Surrogate-model predictions

Calculations on BaF₂ (111) (fluorite structure) covered by Nb (110) with estimated r2SCAN+rVV10 (remark: this method failed a lab check: a work of adhesion's change between two substrates) yield an ideal work of separation of 0.7 J m-2.
Calculations on Pnma Ca2GeO4(010) on P21 HfZrO4(10-2) [ferroelectric hafnia (210)] with estimated r2SCAN+rVV10 yield an ideal work of separation of 2.3 J m-2.
Calculations on the orthorhombic IrGe (001)/hexagonal Ho (0001) interface with estimated r2SCAN+rVV10 yield an ideal work of separation of 3.9 J m-2.
Calculations on the tetragonal MnGa (001)/CsCl-type TmTl (100) interface with estimated r2SCAN+rVV10 yield an ideal work of separation of 2.8 J m-2.
With estimated r2SCAN+rVV10, we obtain for the tetragonal Hf₂Si (101)/kagome CoSn (10-10) interface an ideal work of separation of 3.4 J m-2.
With estimated r2SCAN+rVV10, we obtain for the cubic YPt₃ (100)/fcc Ag (100) interface an ideal work of separation of 3.5 J m-2.
Calculations on the trigonal Ti₆O (0001)/cubic HoTe (100) interface with estimated r2SCAN+rVV10 yield an ideal work of separation of 2.2 J m-2.
With estimated r2SCAN+rVV10, we obtain for the cubic ZrC (100)/trigonal ZrSe₂ (0001) interface (remark: this method failed a lab check: work of separation) an ideal work of separation of 0.7 J m-2.
Calculations on the tetragonal WSi₂ (001)/hexagonal Sr (10-11) interface with estimated r2SCAN+rVV10 yield an ideal work of separation of 2.4 J m-2.
With estimated r2SCAN+rVV10, we obtain for P6/mmm ZrB2(10-11) on P6222 NbSi2(0001) an ideal work of separation of 3.5 J m-2.
Calculations on Pm-3m NbO(100) on Pm-3m NbRh3(100) with estimated r2SCAN+rVV10 yield an ideal work of separation of 4.8 J m-2.
Calculations on C2/m TaSb2(20-1) on R-3m CaCN2(01-12) with estimated r2SCAN+rVV10 (remark: this method failed a lab check: work of separation) yield an ideal work of separation of 0.3 J m-2.
With estimated r2SCAN+rVV10, we obtain for the L10 NbIr (101)/hexagonal Dy (10-11) interface an ideal work of separation of 3.3 J m-2.
Calculations on P63/mmc Cd(10-10) on P-3m1 SrMg2Bi2(10-11) with estimated r2SCAN+rVV10 (remark: this method failed a lab check: work of separation) yield an ideal work of separation of 0.7 J m-2.
With estimated r2SCAN+rVV10, we obtain for the rhombohedral NaTlO₂ (10-14)/SiO₂ (100) [P4₁2₁2] interface an ideal work of separation of 2 J m-2.
Calculations on P4/mmm CoPt(001) on C2/c Bi2Se3O10(110) with estimated r2SCAN+rVV10 (remark: this method failed a lab check: work of separation) yield an ideal work of separation of 2.1 J m-2.
With estimated r2SCAN+rVV10, we obtain for Cmcm ZrTe5(010) on Pnma ZrGe(001) an ideal work of separation of 1 J m-2.
With estimated r2SCAN+rVV10, we obtain for Ir(001) on CoSi(110) (FeSi structure) (remark: this method has passed no lab check, and failed one on pairs that react) an ideal work of separation of 4.5 J m-2.
Calculations on the MAX-phase Ti₂AlN (10-10)/cubic TiW (100) [bcc (100)] interface with estimated r2SCAN+rVV10 yield an ideal work of separation of 2.3 J m-2.
Calculations on the rhombohedral AgScO₂ (01-12)/cubic RuSi (110) interface with estimated r2SCAN+rVV10 yield an ideal work of separation of 1.6 J m-2.
With estimated r2SCAN+rVV10, we obtain for the cubic Cu₃Au (100)/bcc W (110) interface an ideal work of separation of 4.7 J m-2.
Calculations on the tetragonal Mo₃B₂ (100)/α2-Ti₃Al (10-10) interface with estimated r2SCAN+rVV10 yield an ideal work of separation of 4.9 J m-2.
With estimated r2SCAN+rVV10, we obtain for the η′-Cu₆Sn₅ (001)/orthorhombic Cu₃Sn (100) interface an ideal work of separation of 1.9 J m-2.
With estimated r2SCAN+rVV10, we obtain for the cubic Bi₄Si₃O₁₂ (110)/vacancy-ordered double perovskite Cs₂ZrCl₆ (110) interface an ideal work of separation of 0.2 J m-2.